| compound | symmetry | system | method | remark | result |
|---|---|---|---|---|---|
| Mn4Sb3Te | P-6m2, no. 187 | - | ML-r2SCAN meta-GGA | - | predicted bandgap 0.00 eV |
| CrAu3O8 | P-4n2, no. 118 | - | ML-r²SCAN+U | - | valence-band hole effective mass 5.1 m_0 |
| AgCuGa2Se4 | I-4, no. 82 | - | ML-r2SCAN meta-GGA | - | valence-band hole effective mass 0.69 m_0 |
| SrLi12MgO8 | Cmcm, no. 63 | - | ML-r2SCAN meta-GGA | - | formation energy per atom -2.12 eV per atom |
| CaMg4CN2 | R-3m, no. 166 | (10-11) surface | ML-r2SCAN meta-GGA | - | ionisation energy 2.74 eV |
| aluminium fluoride (AlF3) | R-3c, no. 167 | substitutional O impurity at the F site | ML-HSE06 hybrid DFT | further charges may be stable | (0/-) acceptor level above the valence band 5.31 eV |
| film of TiN(001) on CaWO4(112) (scheelite structure) | - | - | ML-r²SCAN+rVV10 | this method failed a lab check | work of separation 0.83 J/m2 |
| Mg2TeSe | Cm, no. 8 | substitutional Cr impurity at the Mg site | ML-HSE06 hybrid DFT | further charges may be stable | (+/0) donor level above the valence band 0.44 eV |
| junction between AlxGa1−xSb (x = 0.375) and In0.375Ga0.625As0.875Sb0.125 on InP(001) | - | - | ML-HSE06 + spin-orbit coupling | this method failed a lab check | ΔE_c (second layer relative to the first layer) -0.88 eV |
| KLaYPt6 | C2221, no. 20 | - | ML-r2SCAN meta-GGA | - | formation energy per atom -0.91 eV per atom |
| LiHCl2 | R3m, no. 160 | - | ML-HSE06 hybrid DFT | - | predicted bandgap 7.08 eV |
| BiCdO2Cl | I4mm, no. 107 | - | ML-r²SCAN+rVV10 | without LO-TO splitting | highest phonon wavenumber at q = 0 (without LO–TO splitting) 511 cm^-1 |
| InAlAs2/amorphous TiO1.71N0.19 interface | - | - | ML-r²SCAN with hybrid band edges | a learned potential made the glass; this method failed a lab check | conduction band offset (insulator relative to the semiconductor) 0.25 eV |
| film of Bi(0001) on Ta2B(101) (CuAl2 structure) | - | - | ML-r²SCAN+rVV10 | this method failed a lab check | work of separation 2.12 J/m2 |
| film of Ti5Si4(001) on hexagonal MoS2(0001) | - | - | ML-r²SCAN+rVV10 with HSE06 band edges | this method failed a lab check | n-type Schottky barrier height 0.56 eV |
| junction between LaAlxLu1−xO3 (x = 0.75) and NaSbO3 on SrTiO3(001) | - | - | an ML model of a dielectric-dependent hybrid + spin-orbit coupling | this method failed a lab check | ΔE_v (first layer relative to the second layer) 0.96 eV |
| In12Ga4BiP15 | P-4m2, no. 115 | - | ML-r²SCAN and r²SCAN+rVV10 | - | static dielectric constant ε_0 13.2 |
| CsRbS | F-43m, no. 216 | - | ML-HSE06 with spin-orbit coupling where it matters, averaged at 300 K | - | average hole effective mass (HSE06) 2.54 m_0 |
| junction between InxGa1−xAs (x = 0.4375) and ZnxMg1−xSe (x = 0.0625) on InP(001) | - | - | ML-HSE06 + spin-orbit coupling | this method failed a lab check | ΔE_c (second layer relative to the first layer) 0.98 eV |
| Mo3C | Pnma, no. 62 | - | ML-r2SCAN meta-GGA | - | orientation-averaged linear expansion coefficient α(300 K) 5.5 10⁻⁶/K |
| junction between InxGa1−xSb (x = 0.0625) and AlAs on InP(001) | - | - | ML-HSE06 + spin-orbit coupling | this method failed a lab check | ΔE_c (second layer relative to the first layer) -0.24 eV |
| Hf3Zn11Si2Ni2Pt2 | F-43m, no. 216 | - | ML-r2SCAN meta-GGA | - | electron-phonon resistivity at 300 K 74 μΩ·cm |
| CrPSe4 | C2/m, no. 12 | - | ML-r²SCAN+rVV10 and PBEsol+U | - | electronic dielectric constant 10.7 |
| amorphous Ti–Ge–Si–Se (9 at.% Ti, 12 at.% Ge, 9 at.% Si and 70 at.% Se) | - | - | ML-r²SCAN+rVV10 | a learned potential made the glass | density ρ 3.95 g cm⁻³ |